Every entry in this file is a machine-learned estimate of what the listed functional would return, not a calculated or measured result. Some random noise has been added.

When H occupying one P site in the first coordination shell of the Cr_i defect in InP is treated with surrogate HSE06, the binding energy (drop in energy from two distant neutral defects to one neutral pair) is 2.1 eV.
In the case of Zr substituting for Ga paired with Sb substituting for P at nearest-neighbour distance in zinc-blende GaP, the neutral complex binding energy from surrogate HSE06 is -0.11 eV.
The value we adopt for the surrogate HSE06 pair binding energy (neutral charge states, negative if unbound) of Sn on the Zr sublattice immediately neighbouring interstitial vanadium in monoclinic ZrO2 is about 0.92 eV.
Evaluating the defect-defect binding energy for substitutional Sr on the Si site and the Si vacancy on neighbouring sites in α-quartz SiO2 (remark: all defects neutral) with surrogate HSE06 gives 2.93 eV.
For La2O3 containing a single vanadium atom replacing La and Co occupying one La site as nearest neighbours, the binding energy (drop in energy from two distant neutral defects to one neutral pair) at the surrogate HSE06 level of theory is 1.68 eV.
For the Mo_i defect captured by the As monovacancy in InGaAs2 (P-4m2), the surrogate HSE06 neutral-pair binding energy (positive when the pair is more stable than its separate neutral parts) is 1.99 eV.
Surrogate HSE06 predicts the complex binding energy (sum of the two neutral formation energies minus that of the neutral pair) for the nearest-neighbour pair of a single N interstitial and a single Cu atom replacing Sn in litharge-type SnO to be about 0.5 eV.
The value we adopt for the surrogate HSE06 neutral-state binding energy of substitutional P on the As site and Si substituting for As side by side in AlAs is about 0.0 eV.
